Machine-learning estimates, not calculations

ML-r2SCAN+rVV10 run on Nb₃Pt (111) (Pm3̄n)/Bi₂GeTe₄ (0001) (R3̄m) stack (remark: this method failed a lab check: work of separation) finished: work of separation = 2.59 J m-2
ML-r2SCAN+rVV10 run on RuAl(110) on SnO2(101) (rutile structure) (remark: this method failed a lab check: a work of adhesion's change between two substrates) finished: work of separation = 2.68 J m-2
ML-r2SCAN+rVV10 run on Nb₃Al₂C (110) (P4₁32)/ZnSe (110) (F4̄3m) stack (remark: this method failed a lab check: work of separation) finished: work of separation = 1.61 J m-2
ML-r2SCAN+rVV10 run on SrTiO₃ (100) (Pm3̄m)/IrP₃ (100) (Im3̄) stack finished: work of separation = 1.13 J m-2
ML-r2SCAN+rVV10 run on Pnma Ca2Ge(001) on Fddd RuAl2(001) finished: work of separation = 1.82 J m-2
ML-r2SCAN+rVV10 run on V₃Sb (111) (Pm3̄n)/Ti₅Si₄ (100) (P4₁2₁2) stack finished: work of separation = 4.34 J m-2
ML-r2SCAN+rVV10 run on I41/amd Sn(110) on R-3m KLaTe2(11-20) (remark: this method failed a lab check: work of separation) finished: work of separation = 0.69 J m-2
ML-r2SCAN+rVV10 run on TiN(001) on VSi2(11−21) (C40 structure) (remark: this method has passed no lab check, and failed one on pairs that react) finished: work of separation = 1.95 J m-2
ML-r2SCAN+rVV10 run on AlB₂ (101̄1) (P6/mmm)/TiTc (100) (Pm3̄m) stack finished: work of separation = 4.79 J m-2
ML-r2SCAN+rVV10 run on VNi₃ (001) (I4/mmm)/ZnS (101̄0) (P6₃mc) [4H polytype] stack (remark: this method failed a lab check: work of separation) finished: work of separation = 2.01 J m-2
ML-r2SCAN+rVV10 run on Sc (0001)/RuSi (110) (remark: this method has passed no lab check, and failed one on pairs that react) finished: work of separation = 3.64 J m-2
ML-r2SCAN+rVV10 run on Os(0001) on V-ended VB2(0001) (aluminium diboride structure) (remark: this method has passed no lab check, and failed one on pairs that react) finished: work of separation = 6.11 J m-2
ML-r2SCAN+rVV10 run on Sr₂SnS₄ (100) (Ama2)/NaAlF₄ (010) (Cmcm) stack finished: work of separation = 0.44 J m-2
ML-r2SCAN+rVV10 run on Ni (001)/NbB (111) (remark: this method has passed no lab check, and failed one on pairs that react) finished: work of separation = 4.59 J m-2
ML-r2SCAN+rVV10 run on PdCu₃ (111) (Pm3̄m)/RhSi (110) (P2₁3) stack finished: work of separation = 3.2 J m-2
ML-r2SCAN+rVV10 run on Ca(001) on TiB(101) (FeB structure) (remark: this method has passed no lab check, and failed one on pairs that react) finished: work of separation = 2.23 J m-2
ML-r2SCAN+rVV10 run on CdS (101̄0) (P6₃mc)/CdTe (100) (F4̄3m) stack finished: work of separation = 0.47 J m-2
ML-r2SCAN+rVV10 run on HfO₂ (110) (Fm3̄m)/LiZnN (110) (F4̄3m) stack finished: work of separation = 3.07 J m-2
ML-r2SCAN+rVV10 run on Sb₂Te (0001) (P3̄m1)/Hf₃Te₂ (001) (I4/mmm) stack finished: work of separation = 0.32 J m-2
ML-r2SCAN+rVV10 run on La (111)/Sr-terminated SrMoO₃ (001) (remark: this method has passed no lab check, and failed one on pairs that react) finished: work of separation = 1.46 J m-2
ML-r2SCAN+rVV10 run on WC (101̄1) (P6̄m2)/BaAg₅ (0001) (P6/mmm) stack finished: work of separation = 2.39 J m-2
ML-r2SCAN+rVV10 run on Ti₂O₃ (0001) (R3̄c)/TaRu (111) (P4/mmm) stack finished: work of separation = 2.93 J m-2
ML-r2SCAN+rVV10 run on Ti₂O₃ (011̄2) (R3̄c)/K₂Pt (110) (Fm3̄m) stack (remark: this method failed a lab check: work of separation) finished: work of separation = 0.95 J m-2
ML-r2SCAN+rVV10 run on ZrS (001) (P4/nmm)/Ba₃GeO (010) (Pnma) stack (remark: this method failed a lab check: work of separation) finished: work of separation = 0.67 J m-2